Ru₃La deposited on a-Al₂O₃ | ML-DFT (r2SCAN) (remark: a learned potential made the glass) | unrelaxed W_sep: 2.0 J/m^2
crystalline Re₃Pt deposited on a-ZrO₂, with 2 O/nm² at the interface | ML-DFT (r2SCAN) (remark: a learned potential made the glass) | unrelaxed W_sep: 2.3 J/m^2
crystalline Zr₃Mg deposited on a-HfO₂, with 7 O/nm² at the interface | ML-DFT (r2SCAN) (remark: a learned potential made the glass) | unrelaxed W_sep: 3.1 J/m^2
Os₃Mo deposited on a-ZrO₂ | ML-DFT (r2SCAN) (remark: a learned potential made the glass) | unrelaxed W_sep: 2.6 J/m^2